A fitted model's guesses for possibly hypothetical materials (not calculations):

Q: What does ML-r²SCAN with HSE06 band edges give for Si (110) contacted by Nb3Pt (remark: this method failed a lab check)?
A: The barrier height ΦBn is 0.45 eV.

Task: estimate the ML-r2SCAN result for SnFeBa (space group Cmcm).
Answer: enthalpy of formation -0.24 eV/atom

Q: What does ML-r²SCAN+rVV10 with HSE06 band edges give for the CaTiO3 (001) (orthorhombic perovskite type)/Rh (001) interface?
A: The barrier height ΦBn is 0.55 eV.

Task: estimate the ML-HSE06 result for a H interstitial defect (H_i) in BeO (beryllium oxide) (space group P63mc) (remark: further charges may be stable).
Answer: acceptor ionization energy (0/1−) 5.67 eV

Task: estimate the ML-r2SCAN result for Co2Ca (space group P63/mmc).
Answer: enthalpy of formation 0.16 eV/atom

Q: What does ML-HSE06 give for Cu2Zn3Si2 (space group R-3m)?
A: The predicted energy gap is 0.00 eV.

Task: estimate the ML-HSE06 result for BiSe2 (bismuth diselenide) (space group R-3m).
Answer: predicted energy gap 0.00 eV

Q: What does ML-r²SCAN+rVV10 give for Al21.6Si13.4B2.2O62.7 glass (remark: a learned potential made the glass)?
A: The mass density is 2.69 g cm⁻³.

Q: What does ML-r2SCAN give for Cu3Y2Sm3Sr4S13 (space group P-1)?
A: The effective mass of electrons is 0.65 mₑ.

Q: What does ML-r2SCAN give for the TiBiNaO4(11-3) surface (space group P21/c) (from the bulk band edges)?
A: The ionization potential (IP) is 6.20 eV.

Task: estimate the ML-r²SCAN+rVV10 result for InScAg2Se4 (space group I-4).
Answer: predicted energy gap 1.45 eV

Q: What does ML-r²SCAN+rVV10 give for hexagonal Nb3S4 (10-10) with a tetragonal YPO4 (100) overlayer (remark: this method failed a lab check)?
A: The ideal work of separation is 1.02 J m⁻².

Q: What does ML-r2SCAN give for Ra4Ca2Hf5TiO18 (space group Amm2)?
A: The static dielectric constant ε0 is 41.8.

Q: What does ML-r2SCAN give for Rb2AlAs4 (space group P63mc) (remark: without LO-TO splitting)?
A: The highest-frequency Γ mode without LO–TO splitting is 369 1/cm.

Task: estimate the ML-r2SCAN result for W2Y5Sb (space group I4/mcm).
Answer: plasma energy ħω_p 2.08 eV

Task: estimate the ML-r²SCAN+rVV10 result for SnHf11Ba6O29 (space group C2/c).
Answer: shear modulus of elasticity 65 GPa

Task: estimate the ML-r²SCAN+rVV10 result for RuAl(110) on Sr-ended SrHfO3(010) (orthorhombic perovskite structure) (remark: this method failed a lab check).
Answer: ideal work of separation 1.03 J m⁻²

Q: What does ML-PBEsol give for Rh10In11TiSc4 (space group Pbam)?
A: The compression modulus is 136 GPa.

Task: estimate the ML-HSE06 + spin-orbit coupling result for the interface of Hg0.125Zn0.6875Cd0.1875S0.3125Se0.6875 with SiGe (Ge content 81.25%), pseudomorphic on Ge(110) (remark: this method failed a lab check).
Answer: valence-band edge of Hg0.125Zn0.6875Cd0.1875S0.3125Se0.6875 above that of Si0.1875Ge0.8125 -1.32 eV

Q: What does ML-r2SCAN give for Bi2GeO5 (space group Cmcm)?
A: The predicted energy gap is 2.07 eV.

Q: What does ML-HSE06 give for a Sb-for-Al substitution (SbAl) in ordered AgAlSe1.5S0.5 (space group C2) (remark: further charges may be stable)?
A: The acceptor ionization energy (0/1−) is 2.09 eV.

Task: estimate the ML-RPBE result for the Ru4Fe3O12(11-20) surface (space group P63mc).
Answer: DFT-RPBE OH adsorption energy -0.04 eV

Q: What does ML-G0W0 with spin-orbit coupling give for Zn11Na2S12 (space group P-4m2)?
A: The predicted energy gap is 3.44 eV.

Q: What does ML-r2SCAN give for Ti and Hf on each other's sites in Hf3TiO8 (space group P-43m) (charge: 0)?
A: The formation energy of a close antisite pair is 0.53 eV.

Task: estimate the ML-r²SCAN+rVV10 result for amorphous Si57Al23Y20 oxide (remark: a learned potential made the glass).
Answer: formation energy -3.20 eV/atom

Q: What does ML-r2SCAN give for ScMnB (space group Pnma)?
A: The compression modulus is 108 GPa.

Q: What does ML-r2SCAN give for ordered In0.5Ga1.5O3 (space group Cm)?
A: The r2SCAN-BTE orientationally averaged lattice thermal conductivity at room temperature in the isotopically pure limit is 4.1 W/(m K).

Q: What does ML-DD-RSH-CAM give for an O vacancy defect (VO) in CdAs2O6 (cadmium metaarsenate) (space group C2/m) (remark: further charges may be stable)?
A: The (1+/0) donor level above the valence band is 3.90 eV.

Q: What does ML-r²SCAN+rVV10 give for GeTeSe glass (atomic ratio Ge:Te:Se = 40:29:31) (remark: a learned potential made the glass)?
A: The modulus of elasticity in tension is 22.8 GPa.

Task: estimate the ML-r²SCAN+rVV10 result for Ba2Ra2Ti3P2O7 (space group P21/c).
Answer: compression modulus 66 GPa

Task: estimate the ML-r2SCAN result for Zn3O2 (space group P42/m).
Answer: electronic dielectric constant 6.18

Task: estimate the ML-DD-RSH-CAM with spin-orbit coupling result for LaMgO3 (space group P21/c).
Answer: predicted energy gap 6.57 eV